## melt-quenched amorphous Ta-Zr-O (cation ratio Ta:Zr = 97:3)
ML-r2SCAN with HSE06's shift results
remark: a learned potential made the glass; this method failed a lab check
estimated E$_{Tauc}$: 4.66 eV

## F-43m GaSb(110) on I4/mcm TlInTe2(110)
ML-r2SCAN+rVV10 results
remark: this method failed a lab check
work of separation W$_{sep}$: 0.30 J m⁻²

## Cs$_2$SiTe$_3$ (C2/m), native Te interstitial
ML-r2SCAN+rVV10 with HSE06 band edges results
remark: further charges may be stable
(+/0) thermodynamic transition level above the valence band edge: 0.27 eV

## Nb$_2$Mn$_3$Ga (P1)
ML-r2SCAN results
electrical resistivity at 300 K: 140 uOhm cm

## Al$_3$Sc (111) on top of Mo$_2$N (100)
ML-r2SCAN+rVV10 results
remark: this method failed a lab check
work of separation W$_{sep}$: 2.99 J m⁻²

## Na (110) on top of Ti$_2$N (110)
ML-r2SCAN+rVV10 results
remark: this method failed a lab check
work of separation W$_{sep}$: 1.21 J m⁻²

## Tl (0001) on top of Si$_2$N$_2$O (010)
ML-r2SCAN+rVV10 with HSE06 band edges results
barrier height Φ$_{Bn}$: 4.14 eV

## Bi$_8$Te$_3$O$_9$ (Pnnm), at 300 K
ML-r2SCAN+rVV10 results
k$_L$ (no isotope scattering): 0.99 W/(m·K)

## LaInSn$_6$ (P4/mmm)
ML-r2SCAN results
plasma frequency: 5.99 eV

## Sr$_2$MnRh$_3$Ag$_4$ (P$\bar{4}$2m)
ML-r2SCAN results
plasma frequency: 2.99 eV

## Mo (110) on top of Pb-terminated PbTiO$_3$ (100)
ML-r2SCAN+rVV10 results
remark: this method failed a lab check
work of separation W$_{sep}$: 1.28 J m⁻²

## CaY2Sr3O9 (Cm)
ML-r2SCAN+U results
electron effective mass: 1.71 mₑ

## Zn$_4$Te$_3$S (110) (Pmc2$_1$), from the bulk band edges
ML-r2SCAN results
ionization potential (IP): 5.45 eV

## PrPd4W (116) surface (I4/mmm)
an ML model of the study of adsorption in HSE06 (starting from r2SCAN+rVV10's structures) results
HSE06 ΔE$_{ads}$(O): -1.33 eV

## tetragonal Si$_3$Ge (112) [diamond structure (110)] deposited on rhombohedral LaAlO$_3$ (10$\bar{1}$4)
ML-r2SCAN+rVV10 with HSE06 band edges results
band offset VBM(Si$_3$Ge) − VBM(LaAlO$_3$): 4.40 eV

## amorphous La77Cu12Nb11 oxide
ML-r2SCAN+rVV10 results
remark: a learned potential made the glass
volumetric mass density: 6.09 g cm⁻³

## Tl (0001) contact to 1L Bi$_2$Te$_3$
ML-r2SCAN+rVV10 with HSE06 band edges results
remark: this method failed a lab check
barrier height Φ$_{Bn}$: -0.85 eV

## Sm2AlCrO6 (P21/c)
ML-r2SCAN+U results
rigidity modulus: 109 GPa

## melt-quenched amorphous S-Sb-Si (21 at.% Sb and 16 at.% Si, balance S)
an ML model of a learned potential results
volumetric mass density: 2.83 g cm⁻³

## Sr2CaH6 (P-62m), (11-21) surface, from the bulk band edges
ML-r2SCAN results
ionization potential (IP): 4.82 eV

## YAs (F-43m), interstitial Y
ML-r2SCAN with HSE06 band edges results
remark: further charges may be stable
(0/−) thermodynamic transition level above the valence band edge: 2.20 eV

## La$_2$Sc$_5$As$_5$S$_2$ (P2$_1$/m)
ML-r2SCAN results
rigidity modulus: 54 GPa

## YNbAlClO$_5$ (P2$_1$/c)
ML-r2SCANh results
clamped-ion dielectric permittivity ε(∞): 3.84

## melt-quenched amorphous yttrium zirconium lanthanum oxide (Y$_{0.69}$Zr$_{0.16}$La$_{0.15}$O$_{1.58}$)
ML-r2SCAN with HSE06's shift results
remark: a learned potential made the glass; this method failed a lab check
estimated E$_{Tauc}$: 5.25 eV